Estimates, from a fitted model

# ML-estimated melting temperature T_m [K]; ML-estimated Young's modulus [gigapascals]; ML-estimated Debye temperature [K]; ML-estimated modulus of rigidity [GPa]; ML-estimated volume modulus [gigapascals]
Sr0.2Eu0.8, 1029 18.7 119 7.9 11
EuSn2, 1208 63 192 25.3 45
BiCd (No. 61), 473 39.5 129 14.9 37
BiCl5K2, 739 20.3 169 8.0 15
Ca4NiZn2Pb2, 1122 64 238 25.4 46
AuDySb, 1683 105 221 40.3 80
SmPrO3, 2430 161 384 63 140
Br10Cs3Fe2Na, 781 19.1 133 7.4 15